ML estimates for real and hypothetical materials (not first-principles results):

monolayer h-BN contacted by Ca2N by ML-r²SCAN+rVV10 → work of adhesion W_adh for rigid separation 0.4 J/m^2
orthorhombic PtO2(110) with a cubic ZrN(100) overlayer by ML-r²SCAN+rVV10 with HSE06 band edges (remark: this method failed a lab check) → Ec − EF at the interface 1.1 eV
trigonal Sn2LaKTe2O12 [P312] by ML-r²SCANh (remark: without LO-TO splitting) → ω_max(Γ) 736 1/cm
orthorhombic Sr2SiO4 (distrontium silicate) [Pnma], neutral Sr monovacancy, strontium chemical potential at its upper limit by ML-r²SCAN+U → ΔEf 10.2 eV
film of Ag(001) on CrB-type YSi(010) by ML-r²SCAN+rVV10 (remark: this method failed a lab check) → W_sep 1.8 J/m^2
triclinic MoLa3Li3Se4Cl13 (211) [P1] by ML-r²SCAN+rVV10 → ionization energy 6.0 eV
Ga28Sn28Ta20Te24 glass (at.%) by ML-r²SCAN+rVV10 (remark: a learned potential made the glass) → elastic modulus (E) 56 GPa
orthorhombic Hf2LiH6 (001) [Immm] by ML-r2SCAN → work function Φ 2.9 eV
amorphous As3Te63S34 by ML-r²SCAN with HSE06's shift (remark: a learned potential made the glass; this method failed a lab check) → predicted optical gap E_opt from Tauc extrapolation 0.6 eV
β-Al1.5In0.25Ga0.25O3/β-AlGaO3 heterojunction, coherently strained to (001)-oriented β-Al0.75In0.25GaO3 by an ML model of a dielectric-dependent hybrid + spin-orbit coupling (remark: this method failed a lab check) → barrier height for holes going from β-Al1.5In0.25Ga0.25O3 to β-AlGaO3 -0.2 eV
(TeO2)0.789(Nb2O5)0.126(GeO2)0.069(Bi2O3)0.017 glass by ML-r²SCAN with HSE06's shift (remark: a learned potential made the glass; this method failed a lab check) → predicted optical gap E_opt from Tauc extrapolation 3.6 eV
AlGaAs (Al fraction 0.125)/AlAs heterojunction, coherently strained to (001)-oriented AlSb by ML-HSE06 + spin-orbit coupling (remark: this method failed a lab check) → barrier height for holes going from Al0.125Ga0.875As to AlAs 0.5 eV
tetragonal Rh2YLa2 (310) [P4/mbm] by ML-r2SCAN → work function Φ 2.8 eV
monolayer WSe2 contacted by Pt(110) by ML-r²SCAN+rVV10 with HSE06 band edges (remark: this method failed a lab check) → Ec − EF at the interface 1.0 eV
Ba3Mo2O9 [R-3c] by ML-r2SCAN → isotope-pure κph at room temperature, averaged over directions (BTE, r2SCAN) 1.2 W/(m K)
rhombohedral C15H24CrN3 [R3] by ML-r²SCAN+rVV10 → average electron effective mass 17 m₀
tetragonal IrRhCo2 (001) [I-4m2] by ML-r2SCAN → work function Φ 4.8 eV
cubic BeLiN [F-43m] by ML-r²SCAN+rVV10 → hole effective mass 1.0 m₀
largely disordered BeZn on an amorphous HfO2 substrate, with 2 interfacial O atoms per nm² by ML-r2SCAN (remark: a learned potential made the glass; this method failed a lab check) → effective work function (EWF) 3.7 eV
cubic BiAg3Se3 [P213] by ML-r²SCAN+rVV10 → bulk modulus 37 GPa
HfMoCo2Si2 [Pmc21], (010) surface by ML-RPBE → E_ads of OH (RPBE) -1.5 eV
MgSiSb2(100) [Pna21] with a cubic LiZn(110) overlayer by ML-r²SCAN+rVV10 with HSE06 band edges (remark: this method failed a lab check) → Ec − EF at the interface 0.7 eV
tetragonal InTa4Yb7Ge12 [P4/m] by ML-r2SCAN → ωp 1.8 eV
Na6Zr2Te6S3O22 [P-1], N on O's site by ML-r²SCAN with HSE06 band edges (remark: further charges may be stable) → (0/-1) thermodynamic transition level above the valence band edge 1.4 eV